Machine-learning estimates, not calculations

- CaGeN<sub>2</sub> (110)/KPrO<sub>2</sub> (10-14) interface: ML-r²SCAN+rVV10 work of separation (WoS) 1.28 J m-2
- TaMoN (001)/ZnV<sub>2</sub>O<sub>6</sub> (201) interface: ML-r²SCAN+rVV10 (remark: this method failed a lab check: work of separation) work of separation (WoS) 1.94 J m-2
- Ca (100)/tetragonal BaTiO<sub>3</sub> (110) interface: ML-r²SCAN+rVV10 (remark: this method failed a lab check: work of separation) work of separation (WoS) 1.73 J m-2
- Ce (111) on top of YF<sub>3</sub> (001): ML-r²SCAN+rVV10 (remark: this method failed a lab check: a work of adhesion's change between two substrates) interfacial cleavage energy 1.2 J m-2
- Pm-3m BaNbO3(111) on P-3m1 SrMg2N2(0001): ML-r²SCAN+rVV10 (remark: this method failed a lab check: work of separation) work of separation (WoS) 1.83 J m-2
- Fm-3m LaMg3(111) on P-3m1 PtTe2(0001): ML-r²SCAN+rVV10 work of separation (WoS) 1.53 J m-2
- HfRu (111)/HfTe<sub>5</sub> (010) interface: ML-r²SCAN+rVV10 work of separation (WoS) 2.1 J m-2
- P-3m1 CaMg2N2(10-11) on P42/mnm GeO2(100): ML-r²SCAN+rVV10 work of separation (WoS) 0.91 J m-2
- tetragonal YSi<sub>2</sub> (001)/NdHg (111) interface: ML-r²SCAN+rVV10 work of separation (WoS) 2.08 J m-2
- Fe (100)/Ag<sub>5</sub>SbS<sub>4</sub> (110) interface: ML-r²SCAN+rVV10 (remark: this method failed a lab check: work of separation) work of separation (WoS) 2.38 J m-2
- Pt<sub>3</sub>Ge (112)/Sr<sub>2</sub>B<sub>2</sub>O<sub>5</sub> (001) interface: ML-r²SCAN+rVV10 (remark: this method failed a lab check: work of separation) work of separation (WoS) 1.23 J m-2
- Ir<sub>3</sub>Si<sub>4</sub> (100)/Cd (0001) interface: ML-r²SCAN+rVV10 work of separation (WoS) 1.77 J m-2
- Rh (001) on top of NiSi (210): ML-r²SCAN+rVV10 (remark: this method has passed no lab check, and failed one on pairs that react) interfacial cleavage energy 4.53 J m-2
- TiAl (101) on top of NaTaO<sub>3</sub> (010): ML-r²SCAN+rVV10 (remark: this method failed a lab check: a work of adhesion's change between two substrates) interfacial cleavage energy 0.96 J m-2
- HfN (100)/Bi<sub>2</sub>GeTe<sub>4</sub> (0001) interface: ML-r²SCAN+rVV10 (remark: this method failed a lab check: work of separation) work of separation (WoS) 1.12 J m-2
- Nd (0001)/LaB<sub>6</sub> (111) interface: ML-r²SCAN+rVV10 work of separation (WoS) 2.15 J m-2
- RuO<sub>2</sub> (110)/NiSi (011) interface: ML-r²SCAN+rVV10 work of separation (WoS) 2.51 J m-2
- P4/mmm CoPt(001) on P-6m2 WC(10-10): ML-r²SCAN+rVV10 work of separation (WoS) 4.92 J m-2
- HoTl (110)/TaB<sub>2</sub> (10-11) interface: ML-r²SCAN+rVV10 work of separation (WoS) 2.44 J m-2
- Ru<sub>2</sub>Si (001)/NdN (100) interface: ML-r²SCAN+rVV10 (remark: this method failed a lab check: work of separation) work of separation (WoS) 2.34 J m-2
- Fe (110)/TlBr (100) interface: ML-r²SCAN+rVV10 (remark: this method failed a lab check: work of separation) work of separation (WoS) 0.62 J m-2
- Mo<sub>3</sub>Te<sub>4</sub> (10-11)/Ta<sub>5</sub>B<sub>6</sub> (010) interface: ML-r²SCAN+rVV10 work of separation (WoS) 1.49 J m-2
- Cu<sub>3</sub>Al (100)/RuSb<sub>2</sub> (010) interface: ML-r²SCAN+rVV10 (remark: this method failed a lab check: work of separation) work of separation (WoS) 1.78 J m-2
- Sr<sub>4</sub>As<sub>2</sub>O (001)/Bi<sub>2</sub>Se<sub>3</sub> (0001) interface: ML-r²SCAN+rVV10 work of separation (WoS) 0.57 J m-2